Machine-learning estimates, not calculations

{"compound": "P4/mmm TiAl(001)/Pm3̄m NdCd(111)", "method": "estimated r²SCAN+rVV10", "work of separation [J/m²]": 2.8}
{"compound": "Fd3̄m MgCu₂(100)/Pm3̄n Nb₃Ge(100)", "method": "estimated r²SCAN+rVV10", "work of separation [J/m²]": 3.5}
{"compound": "Pnma Ir₃Si₄(100)/Cmcm ZrSi₂(010)", "method": "estimated r²SCAN+rVV10", "work of separation [J/m²]": 3.8}
{"compound": "I4̄2m Cu₂ZnGeS₄(110)/P3̄m1 BaMg₂As₂(0001)", "method": "estimated r²SCAN+rVV10", "work of separation [J/m²]": 0.8}
{"compound": "Pm-3m Ti3InN(100) on F-43m ZnSe(110)", "method": "estimated r²SCAN+rVV10", "remark": "this method failed a lab check: work of separation", "work of separation [J/m²]": 1.6}
{"compound": "I4/m Ti₅Te₄(110)/P4/mbm Mo₃B₂(110)", "method": "estimated r²SCAN+rVV10", "work of separation [J/m²]": 2.2}
{"compound": "Pm-3m Ba3SnO(100) on I4/mmm In(110)", "method": "estimated r²SCAN+rVV10", "work of separation [J/m²]": 1.3}
{"compound": "Pm3̄m BaMoO₃(100)/P2₁3 PtAl(110)", "method": "estimated r²SCAN+rVV10", "work of separation [J/m²]": 2}